Machine-learning estimates, not calculations

Nb2B3(111) [Cmcm] on top of FeRh(110) [Pm-3m] by ML-r²SCAN+rVV10 -> interfacial work of separation 3.84 J m-2
NdMg2(111) [Fd-3m] on top of RbO(001) [Immm] by ML-r²SCAN+rVV10 (remark: this method failed a lab check: work of separation) -> interfacial work of separation 0.27 J m-2
AgScSe2(10-14) [P-3m1] on top of Si(100) [Fd-3m] by ML-r²SCAN+rVV10 -> interfacial work of separation 1.76 J m-2
As2S3(010) [P21/c] on top of Rb2O(111) [Fm-3m] by ML-r²SCAN+rVV10 -> interfacial work of separation 0.42 J m-2
CuRhO2(01-12) [R-3m] on top of CdS(100) [F-43m] by ML-r²SCAN+rVV10 -> interfacial work of separation 1.29 J m-2
Cu2ZnGeS4(110) [I-42m] on top of CaSnO3(010) [Pnma] by ML-r²SCAN+rVV10 -> interfacial work of separation 0.74 J m-2
Nb(110) [Im-3m] on top of Ru7B3(11-20) [P63mc] by ML-r²SCAN+rVV10 -> interfacial work of separation 5.95 J m-2
TaN(10-10) [P-62m] on top of TiSi2(010) [Cmcm] by ML-r²SCAN+rVV10 -> interfacial work of separation 3.66 J m-2
Y5Ge3(10-10) [P63/mcm] on top of CuAu(110) [P4/mmm] by ML-r²SCAN+rVV10 -> interfacial work of separation 2.89 J m-2
MoP2(111) [Cmc21] on top of Ga(111) [Cmce] by ML-r²SCAN+rVV10 -> interfacial work of separation 1.8 J m-2
P63mc InN(0001)B on R3m InSe(0001) by ML-r²SCAN+rVV10 -> interfacial work of separation 0.37 J m-2
SrHg(111) [Pm-3m] on top of WSe2(0001) [P63/mmc] by ML-r²SCAN+rVV10 (remark: this method failed a lab check: work of separation) -> interfacial work of separation 0.83 J m-2